Neural-network predictions for known or invented materials (not first-principles results).

Mo$_{3}$CsAs$_{5}$ [P6/mmm] was studied in ML-r2SCAN, where its K$_{0}$ equals 37.2 GPa.
CuAu(101) on KTaO3(110) (cubic perovskite structure) was studied in ML-r2SCAN+rVV10 (remark: this method failed a lab check), where its separation work equals 0.71 J m-2.